Estimates for ideal, clean interfaces

We ran estimated r2SCAN+rVV10 on Fd-3m LaNi2(100) on P21/m HfS3(001) (remark: this method failed a lab check: work of separation) and found that its W_sep is 1.8 J m⁻².
When the cubic YNi2 (111)/cubic thorium mononitride (100) interface is calculated with estimated r2SCAN+rVV10, the W_sep is 2.3 J m⁻².
We ran estimated r2SCAN+rVV10 on the orthorhombic barium germanate (001)/monoclinic strontium metaniobate (101) interface and found that its W_sep is 0.8 J m⁻².
When the cubic hafnium carbide (100)/cubic potassium chloride (100) interface is calculated with estimated r2SCAN+rVV10 (remark: this method failed a lab check: work of separation), the W_sep is 0.3 J m⁻².
When I41/amd YSi2(001) on Pm-3m Fe4N(110) is calculated with estimated r2SCAN+rVV10, the W_sep is 3.7 J m⁻².
We ran estimated r2SCAN+rVV10 on Fm-3m PtIn2(110) on Pnma NaMgF3(001) (remark: this method failed a lab check: work of separation) and found that its W_sep is 0.4 J m⁻².
When the orthorhombic titanium monosilicide (110)/orthorhombic zirconia (110) interface is calculated with estimated r2SCAN+rVV10 (remark: this method failed a lab check: work of separation), the W_sep is 1.8 J m⁻².
We ran estimated r2SCAN+rVV10 on La(111) on AlPO4(10−12) (berlinite structure) (remark: this method failed a lab check: a work of adhesion's change between two substrates) and found that its W_sep is 1.7 J m⁻².
We ran estimated r2SCAN+rVV10 on the rhombohedral sodium bifluoride (01-12)/tetragonal copper aluminum ditelluride (110) interface and found that its W_sep is 0.4 J m⁻².
We ran estimated r2SCAN+rVV10 on Pm-3m LaCd(110) on Fd-3m LuIr2(100) and found that its W_sep is 3.2 J m⁻².
We ran estimated r2SCAN+rVV10 on the cubic potassium bromide (100)/cubic NdPdBi (110) interface and found that its W_sep is 0.5 J m⁻².
We ran estimated r2SCAN+rVV10 on P-3m1 CaMg2N2(10-11) on P-3m1 MgAl2C2(10-11) and found that its W_sep is 2.8 J m⁻².
When R-3m NaLuS2(10-14) on F-43m AlAs(100) is calculated with estimated r2SCAN+rVV10, the W_sep is 1 J m⁻².
We ran estimated r2SCAN+rVV10 on the hexagonal rhenium (10-10)/hexagonal CoSn (0001) interface and found that its W_sep is 5.3 J m⁻².
We ran estimated r2SCAN+rVV10 on the cubic dititanium carbide (100)/cubic gold (111) interface and found that its W_sep is 2.7 J m⁻².
When the tetragonal Hf2Ge (211)/orthorhombic nickel monoboride (010) interface is calculated with estimated r2SCAN+rVV10, the W_sep is 3.4 J m⁻².